Sn₄ZnNi₃La₂ (space group P4̄m2) by ML-DFT (r2SCAN) => minimum plasma frequency 3.42 eV
FeRbI₃ (space group Pnma) by ML-r2SCAN+U+rVV10 => elastic stiffness C12 13 GPa
NiKRbF₆ (space group Cm) by ML-DFT (r2SCAN) => ΔE to next CB (same spin) 0.06 eV
Cu₂CrMnO₆ (space group R3̄c) by ML-DFT (r2SCAN) => cohesive energy (E_coh) 4.63 eV atom⁻¹